Q: What does ML-r²SCAN give for the V_Zn^{0} defect in Ca4RhZn3 (Pmm2) (Zn-rich)?
A: The E_f is 0.80 eV.

Q: What does ML-r²SCAN give for the V_N^{0} defect in Ti4Mn2N (Fd-3m) (N-rich)?
A: The E_f is 4.42 eV.

Task: estimate the ML-r2SCAN+rVV10 result for the V_Al^{0} defect in Ca11AlP9 (Iba2) (Al-rich).
Answer: E_f 4.04 eV

Q: What does ML-r²SCAN give for the v_F^{0} defect in TlVF3 (P63mc) (F-rich)?
A: The E_f is 5.57 eV.

Task: estimate the ML-r²SCAN result for the V_Ni^{0} defect in NdMg2Ni9 (P4/mmm) (Ni-rich).
Answer: E_f 0.72 eV

Task: estimate the ML-r²SCAN result for the V_S^{0} defect in TlBiS2 (thallium bismuth disulfide) (R-3m) (S-rich).
Answer: E_f 1.86 eV

Q: What does ML-r²SCAN give for the V_N^{0} defect in NaLi7Ca8N8 (R3) (N-rich)?
A: The E_f is 2.87 eV.

Task: estimate the ML-r²SCAN result for the V_Nb^{0} defect in langasite-type strontium niobium gallium silicate (Nb-rich).
Answer: E_f 15.75 eV

Q: What does ML-r²SCAN give for a neutral Ni vacancy in Ni2FeAl3 (P4/mmm) (Ni-rich)?
A: The E_f is 1.17 eV.

Q: What does ML-r²SCAN give for a neutral O vacancy in CsNiAsO4 (R-3) (O-rich)?
A: The E_f is 2.60 eV.

Q: What does ML-r²SCAN give for a neutral O vacancy in V2Mo2O11 (Cm) (O-rich)?
A: The E_f is 1.30 eV.

Task: estimate the ML-r2SCAN+rVV10 result for the V_Sr^{0} defect in SrSb3 (C2/m) (Sr-rich).
Answer: E_f 3.37 eV

Q: What does ML-r²SCAN give for a neutral H vacancy in Zr2CoH5 (P4/ncc) (H-rich)?
A: The E_f is 0.90 eV.

Task: estimate the ML-r²SCAN result for the V_Ag^{0} defect in Sr5La2Ag17 (P3m1) (Ag-rich).
Answer: E_f 0.51 eV

Q: What does ML-r²SCAN give for a neutral Sb vacancy in CeSb8 (P-31m) (Sb-rich)?
A: The E_f is 0.69 eV.

Task: estimate the ML-r2SCAN+rVV10 result for a neutral S vacancy in Rb4PdP2S8 (C2/c) (S-rich).
Answer: E_f 1.35 eV